# ML estimates for known or invented materials (not first-principles results)

| Crystal | Symmetry | System | Method | Remark | Result |
|---|---|---|---|---|---|
| CdAg2GeSe2S2 | P21/m | at 300 K | ML-r2SCAN+rVV10 | - | isotopically pure lattice thermal conductivity 0.4 W/(m K) |
| yttrium molybdate | Pbcn | zirconium incorporated on the yttrium sublattice | ML-r2SCAN with HSE06 band edges | further charges may be stable | transition level above valence band (+1/0) 4.4 eV |
| orthorhombic Ti3B4(001) deposited on stannite Cu2CdGeTe4(001) | - | - | ML-r2SCAN+rVV10 | this method failed a lab check | work of separation 2.2 J/m² |
| P21/c Pt5Se4(001) on F-43m ZnS(110) | - | - | ML-r2SCAN+rVV10 with HSE06 band edges | this method failed a lab check | electron barrier 1.9 eV |
| Co on Ge(001) | - | - | ML-DFT (r2SCAN) | - | interface energy 1.7 J/m² |
| Hf10Zr5Bi8Cl4 | I41/amd | - | ML-r2SCAN+rVV10 | - | predicted band gap 0.0 eV |
| indium monoarsenide | P3m1 | arsenic vacancy | ML-DD-RSH-CAM | further charges may be stable | transition level above valence band (+1/0) 0.5 eV |
| amorphous Ba0.8Zr0.2O1.2 in contact with ML MoSe2 | - | - | ML-r2SCAN with hybrid band edges | a learned potential made the glass; this method failed a lab check | electron barrier 2.9 eV |